ML-r2SCAN, of the electrons alone, at long wavelengths gives the lithium zinc aluminum telluride LiZn2AlTe4 (I-42m, no. 121) a RI of 2.58. ML-DFT-r2SCAN gives the Ca-Ni-Bi-Sn compound Ca2NiBiSn (P4/mmm, no. 123) a F_vib including zero-point energy at 298 K of -49 meV/atom. ML-r2SCAN+rVV10 gives the titanium gallium sulfide TiGaS6 (Pna21, no. 33) an energy separation ΔE to the next valence band of 0.001 eV. ML-r2SCAN+rVV10 shifted to the HSE06 gap gives the potassium lithium manganese selenide KLiMnSe2 (I-4m2, no. 119) a 589 nm birefringence of 0.091. ML-DFT-r2SCAN predicts that Hf2Sc2Ta3Ti42V3 (P4/mmm) has a density ρ of 5.59 g/cm^3. ML-DFT-r2SCAN gives the V-Mo-Mn compound V5Mo6Mn (Immm, no. 71) a ρλ figure of merit along the worst transport axis of 10.6 ×10⁻¹⁶ Ω m². ML-r2SCAN+rVV10 shifted to the HSE06 gap gives Ba2LiY2AgS6 (P-1, no. 2) a 589 nm birefringence of 0.055. ML-DFT-HSE06 predicts that AgTaRhSi (F-43m) has a predicted E_g^SOC of 0.10 eV.